Surrogate-model predictions

ML-predicted r²SCAN+rVV10 run on Cmcm Zr3AlN(001) on Pnma CaZrO3(100) (remark: this method failed a lab check: work of separation) finished: work of separation = 2.01 J/m²
ML-predicted r²SCAN+rVV10 run on cubic Co2MnGa(100)/cubic LaPd3(100) interface finished: work of separation = 4.47 J/m²
ML-predicted r²SCAN+rVV10 run on bcc V(111)/rhombohedral B(01-12) interface (remark: this method failed a lab check: work of separation) finished: work of separation = 5.54 J/m²
ML-predicted r²SCAN+rVV10 run on Cc Cu2GeS3(010) on I-42m Ag2BaGeS4(110) finished: work of separation = 0.79 J/m²
ML-predicted r²SCAN+rVV10 run on Fm-3m KBr(100) on Immm Rb2PtS2(001) finished: work of separation = 0.31 J/m²
ML-predicted r²SCAN+rVV10 run on bcc Li(100)/tetragonal Sr2TiO4(001) interface (remark: this method failed a lab check: work of separation) finished: work of separation = 1.03 J/m²
ML-predicted r²SCAN+rVV10 run on orthorhombic Pd3Te2(110)/cubic RuAl(110) interface finished: work of separation = 3 J/m²
ML-predicted r²SCAN+rVV10 run on R-3m SrCN2(01-12) on P63mc PbI2(0001) [4H polytype] finished: work of separation = 0.26 J/m²